At the ML-r2SCAN meta-GGA level, the (0 0 1) face of calcium magnesium oxide in P4/nmm shows a height of occupied surface states above the valence-band maximum (VBM) of 0.151 eV.
According to ML-r2SCAN meta-GGA, the (1 1 0) face of BZO in Pm-3m has a height of occupied surface states above the valence-band maximum (VBM) of 0.259 eV.